Rough figures, taken from calculations and perturbed at random.

The charge-state transition level (-1/-2) referenced to the VBM for a phosphorus monovacancy neighboring a cadmium dopant on a gallium site in zinc-blende GaP (F4̄3m, no. 216), according to approximate HSE06, is 1.73 eV.
For the segregation energy E_seg from the bulk for the indium dopant replacing silicon at film site 1, next to 4 Ti and 3 Si atoms, in sample 3 of an amorphous Ti₀.₅₀Si₀.₅₀ contact to silicon, the approximate HSE06+SOC value is -0.64 eV.
Density functional theory with approximate r2SCAN puts the E_seg (relative to bulk Si₀.₅Ge₀.₅) for an interstitial Cu atom at the Si₀.₅Ge₀.₅-on-Si(110) interface (1.19·10¹⁴ at./cm²) (remark: the alloy is an ordered stand-in) at -0.2 eV.
Approximate HSE06 | Al on Ge's site next to Si on Ge's site in rutile GeO2 (P42/mnm) | pair binding energy for neutral pair from neutral constituents (energy cost of separating the pair) | 0.17 eV
According to approximate r2SCAN, the pair binding energy for V_{Al}⁻³ + Hᵢ⁺¹ ⇌ (V_{Al}–Hᵢ)⁻² (energy cost of separating the pair) for interstitial hydrogen neighboring an aluminum monovacancy in wurtzite AlN (remark: v_Al can rearrange into a lower defect) equals about 4.56 eV.
The table lists the approximate r2SCAN E_rel (lowest found at r = 5.45 Å, q = 0, zero at the nearest pair) for substitutional indium neighboring substitutional arsenic in Si-I as about 0.5 eV.
With the approximate HSE06 functional, the charge-state transition level (+2/0) under the CBM for interstitial hydrogen neighboring a fluorine monovacancy in cubic CaF₂ (remark: the atom fills the vacancy) works out to 5.04 eV.
Based on approximate HSE06, the pair binding energy for neutral pair from neutral constituents (energy cost of separating the pair) for Ta on W's site next to interstitial H in 2H-WSe2 (P63/mmc) is estimated at 1.6 eV.
Approximate HSE06+SOC puts the CBO (Hg₀.₃₁₂₅Zn₀.₆₈₇₅S relative to ZnS₀.₃₇₅Se₀.₆₂₅) for the ZnS₁₋ₓSeₓ (x = 0.625)/HgₓZn₁₋ₓS (x = 0.3125) heterojunction on a (001) Hg₀.₃₁₂₅Zn₀.₆₈₇₅S substrate at about -0.6 eV.
Approximate r2SCAN puts the dopant segregation energy (interface minus Ge bulk) for Br as an interstitial at the interface of Ge on Si(110) (1.59×10¹⁴ per cm²) (remark: another sort of site lies lower) at about 0.01 eV.
Question: For a sulfur dopant on a nitrogen site neighboring a calcium dopant on a gallium site in wurtzite GaN (P6₃mc, no. 186), what is the pair binding energy for Ca_{Ga}⁰ + S_{N}⁺¹ ⇌ (Ca_{Ga}–S_{N})⁺¹ (energy cost of separating the pair) in approximate HSE06? Answer: about 0.37 eV.
The approximate HSE06 functional places the acceptor ionization energy (0/-1) for a sulfur monovacancy neighboring a selenium dopant on a sulfur site in 2H-MoS₂ (remark: Se_S–v_S(-1) has its parts in two layers) at 0.45 eV.
Note that the approximate HSE06 dopant segregation energy (interface minus Si bulk) for an interfacial In_Ge or In_Si defect in the Ge/Si(110) heterostructure (1.59·10¹⁴ at./cm²) is about -0.5 eV.
[approximate r2SCAN (Ansatz, unrelaxed)] The segregation energy E_seg from the bulk for the boron dopant occupying germanium site 3, surrounded by 4 Ti and 3 Si, in the film of an a-Ti₀.₅₀(Si,Ge)0.50-on-Si₀.₅Ge₀.₅ contact (wide sample 3) is -0.79 eV.
